Calculated results with some random noise added

crystal  space group  system  method  remark  (0/-) thermodynamic transition level above the valence band edge [eV]
monoclinic HfO2  #14  F-Ba pair (F_i–Ba_Hf)  approximate HSE06 hybrid DFT  Ba_Hf–F_i can rearrange into a lower defect  1.06